About these data: all values are estimated by a machine-learned model of the named method and are neither calculated nor measured. Some random noise has been added.

In this work, the segregation energy per atom (most stable interface position minus a position inside the semiconductor) for Te at a site normally held by Ge in the interfacial region of Zn/Ge(001) (remark: an idealized interface) at the ML-estimated r2SCAN meta-GGA level is about -2.59 eV.
In the case of one Ni atom in an interstitial position attached to the vacancy-centred B3V cluster in Si-I (remark: all defects neutral), the interstitial-to-cluster binding energy from ML-estimated HSE06 hybrid DFT is about 2.5 eV.
At the ML-estimated HSE06 hybrid DFT level, the pair binding energy (energy released on pairing) for neutral pair from neutral constituents for manganese replacing aluminum paired with indium replacing aluminum (Mn(Al)–In(Al)) in wurtzite AlN is 0.4 eV.
The ML-estimated HSE06 hybrid DFT prediction for the binding energy of the complex (neutral pair from neutral constituents, positive means attraction) of a pair made of an Au-on-Zr substitution and an interstitial Sc atom (Au_Zr–Sc_i) in monoclinic O2Zr is about 6.5 eV.
Q: What is the ML-estimated HSE06 hybrid DFT interstitial trapping energy for the BV cluster in Si with a single C interstitial attached (remark: all defects neutral)? A: 5.5 eV.
Using ML-estimated HSE06 hybrid DFT, we find that the binding energy (positive if they attract) (between neutral defects) for interstitial Nb neighboring substitutional As on the O site (Nb_i–As_O) in m-hafnium(IV) oxide is 4.1 eV.
Entry for an interface between Hf5Ge3 and Si(110) containing interstitial Cu (remark: an idealized interface): ML-estimated r2SCAN meta-GGA energy of segregation (dopant at the optimal interface site minus dopant in the semiconductor) = -1.8 eV.
The ML-estimated r2SCAN meta-GGA number for the bulk-to-interface transfer energy (dopant energy at the best interface site minus that in the semiconductor) of substitutional B on the Ge site at the junction of Pd and Ge(001) (remark: an idealized interface) is -0.79 eV.
Checked the ML-estimated r²SCAN+rVV10 relaxed separation energy per unit area for Pt(001) on Sr-ended SrHfO3(101) (orthorhombic perovskite structure) with an amount of Cl equivalent to 1/4 ML between them (remark: this method failed a lab check: a work of adhesion's change between two substrates) and got about 0.9 J m⁻².
For the complex formed when the Na_i defect joins the dopant-decorated vacancy S4V in α-Ge, the ML-estimated HSE06 hybrid DFT trap binding energy (last interstitial only, all species neutral, positive if trapped) is 2.57 eV.
What does ML-estimated r²SCAN+rVV10 give for the relaxed separation work (lower of the values for leaving the impurity on the film or on the substrate) of the Au(111)/LaScO3(001) (orthorhombic perovskite structure) junction incorporating 1/4 ML of S (remark: this method failed a lab check: a work of adhesion's change between two substrates)? about 0.8 J m⁻².
With the ML-estimated r2SCAN meta-GGA functional, the relaxed work of separation (impurity left on the energetically preferred surface) for the interface between W(110) and B-ended Mo2B(001) (CuAl2 structure) containing 6.5 atoms of B per square nanometre (remark: not checked against measurements) works out to 4.66 J m⁻².
What does ML-estimated HSE06 hybrid DFT give for the association energy (> 0 is attractive) for neutral pair from neutral constituents of the Si–Fe complex (Si_O–Feᵢ) in wurtzite ZnO (P6₃mc)? 2.50 eV.
Entry for Al on a host lattice site at the boundary between Si(001) and a film of Lu5Si3 (remark: an idealized interface): ML-estimated r2SCAN meta-GGA interfacial segregation energy (energy at the preferred interface site, taking the semiconductor interior as zero) = -1.11 eV.
With the ML-estimated HSE06 hybrid DFT functional, the pairing energy (isolated defects minus complex) for neutral defects for Sc on Si's site next to interstitial W in diamond cubic Si (Fd-3m) works out to 2.5 eV.
The interfacial dopant segregation energy that ML-estimated r2SCAN meta-GGA assigns to the S_i defect located at the Si(001)/Ga0.9Al0.1O1.5 boundary (remark: an idealized interface; a learned potential made the glass) is about -1.8 eV.
We consider a C-on-O substitution next to a F-on-O substitution in fluorite CeO2, for which the ML-estimated HSE06 hybrid DFT association energy (energy cost of separating the pair) for neutral defects is about 1.86 eV.
